# Values estimated by a neural network for possibly hypothetical materials

Task: estimate the ML-r2SCAN meta-GGA result for the (100) facet of monoclinic ZnCu2GeTe2S2 [C2].
Answer: ionization potential 4.76 eV

Q: What does ML-r2SCAN meta-GGA give for the (211) facet of cubic AuV6As [Pm-3]?
A: The work function is 4.05 eV.

Task: estimate the ML-r2SCAN meta-GGA result for the (100) surface of Li2Fe2Ru2O9 [Pbcn].
Answer: ionization potential 5.45 eV

Q: What does ML-r²SCAN with HSE06 band edges give for RuO2 on H-terminated diamond (001) (remark: this method failed a lab check)?
A: The electron barrier is 4.91 eV.

Q: What does ML-r²SCAN+rVV10 with HSE06 band edges give for the Co (0001)/HfGeO4 (112) interface?
A: The electron barrier is 2.81 eV.

Q: What does ML-r²SCAN with HSE06 band edges give for Zr2Ni on CdSe (10-10) (remark: this method failed a lab check)?
A: The electron barrier is -0.26 eV.

Task: estimate the ML-r2SCAN meta-GGA result for Mo3Si on β-Ga2O3 (001).
Answer: interface energy 1.61 J/m²

Q: What does ML-HSE06 hybrid DFT give for the (10-12) facet of trigonal FeCaZnF6 [P-31c] (from the bulk band edges)?
A: The ionization potential is 6.17 eV.

Q: What does an ML model of a dielectric-dependent hybrid with spin–orbit coupling give for β-Al1.5In0.5O3/β-Al0.75In0.25GaO3 on β-Al1.5Ga0.5O3(−201) (remark: this method failed a lab check)?
A: The electron barrier from the first layer into the second is -0.42 eV.

Q: What does ML-r²SCAN+rVV10 give for monoclinic GaSbCl6 [C2]?
A: The mean electron effective mass is 1.80 electron masses.

Q: What does ML-r2SCAN meta-GGA give for trigonal Au2Sr6N3Br [P-3m1]?
A: The formation energy is -1.00 eV per atom.

Q: What does ML-r²SCAN+rVV10 give for bilayer NiSe2Cl2 (remark: this method failed a lab check)?
A: The work of separation is 0.255 J/m².

Q: What does ML-r²SCAN+rVV10 with HSE06 band edges give for ML ZrNCl in contact with In (101) (remark: this method failed a lab check)?
A: The electron barrier is 0.16 eV.

Q: What does ML-r²SCAN+rVV10 give for amorphous Zr53Hf39Bi8 oxide (remark: a learned potential made the glass)?
A: The density is 7.36 g/cm³.

Task: estimate the ML-r2SCAN meta-GGA result for the (111) surface of SrMg3In [P4/nmm].
Answer: work function 3.39 eV

Q: What does ML-r2SCAN meta-GGA give for ZrB2 on F-terminated diamond (001)?
A: The interface energy is -1.60 J/m².